Cu3 O4 Se1 (space group #5)
functional: ML-DFT-HSE06
predicted electronic band gap: 1.17 eV

Hf1 S4 V2 (space group #2)
functional: ML-DFT-HSE06
predicted electronic band gap: 1.20 eV

Fe2 O5 Ra1 Sm1 (space group #123)
functional: ML-DFT-HSE06
remark: 4f levels left out
predicted electronic band gap: 0.88 eV

C13H12FNO4 (space group #2)
functional: ML-G0W0 with spin-orbit coupling
predicted electronic band gap: 4.88 eV

BaZn2Hf2O7 (space group I4/mmm)
functional: ML-DFT-HSE06
predicted electronic band gap: 4.53 eV

Ga1 K2 Li1 Sb2 (space group #72)
functional: ML-DFT-HSE06
predicted electronic band gap: 1.00 eV

Hf14 O32 W1 Zr1 (space group #1)
functional: ML-DFT-HSE06
predicted electronic band gap: 2.59 eV

HfVRh2I2Cl2 (space group P3m1)
functional: ML-DFT-HSE06
predicted electronic band gap: 0.05 eV

Cs2ZnP2Se6 (space group P-1)
functional: ML-DFT-HSE06
predicted electronic band gap: 2.85 eV

O6 Si2 Zr1 (space group #62)
functional: ML-DFT-HSE06
predicted electronic band gap: 6.38 eV

Cd3Nb2O8 (space group C2/c)
functional: ML-DFT-HSE06
predicted electronic band gap: 4.44 eV

Mg2 Se5 Sn3 Sr2 Te7 (space group #198)
functional: ML-DFT-HSE06
predicted electronic band gap: 1.52 eV

Ni5 Rh2 Tc4 (space group #2)
functional: ML-DFT-HSE06
predicted electronic band gap: 0.00 eV

Ba6 O1 S1 Si2 (space group #14)
functional: ML-DFT-HSE06
predicted electronic band gap: 0.67 eV

C3H6O8 (space group #2)
functional: ML-DFT-HSE06
predicted electronic band gap: 5.85 eV

Ge1 La3 S2 (space group #71)
functional: ML-DFT-HSE06
predicted electronic band gap: 0.00 eV

Ag1 Ga1 Te4 Zn2 (space group #7)
functional: ML-HSE06+D3
predicted electronic band gap: 1.72 eV

Cs4TlSe3 (space group Pmm2)
functional: ML-DFT-HSE06
predicted electronic band gap: 0.83 eV

Ca1 Cr1 Sb1 Te4 (space group #5)
functional: ML-HSE06+D3
predicted electronic band gap: 0.63 eV

In16 S17 (space group #1)
functional: ML-DD-RSH-CAM with spin-orbit coupling
predicted electronic band gap: 1.35 eV

Cs3InBr4 (space group P-1)
functional: ML-DFT-HSE06
predicted electronic band gap: 3.85 eV

Al1 Bi3 La4 O14 Sr2 (space group #139)
functional: ML-DFT-HSE06
predicted electronic band gap: 1.56 eV

Ge2 Nd2 Se1 (space group #15)
functional: ML-DFT-HSE06
remark: 4f levels left out
predicted electronic band gap: 0.00 eV

Sm2MgTiO6 (space group P21/c)
functional: ML-DFT-HSE06
remark: 4f levels left out
predicted electronic band gap: 5.05 eV